Approximate values from a learned model for materials that may not exist

amorphous Se12As6Te82 by ML-r2SCAN+D3 (remark: a learned potential made the glass) => formation energy 0.11 eV atom⁻¹
TiSiTaOx glass (Ti:Si:Ta = 47:36:17) by ML-r²SCAN (remark: a learned potential made the glass) => formation energy -2.92 eV atom⁻¹
amorphous La48Si46Ti6 oxynitride with 10% N by ML-r²SCAN (remark: a learned potential made the glass) => formation energy -3.17 eV atom⁻¹
As–Sb–Se–S glass (29 at.% As, 7 at.% Sb, 56 at.% Se and 8 at.% S) by ML-r2SCAN+D3 (remark: a learned potential made the glass) => formation energy -0.04 eV atom⁻¹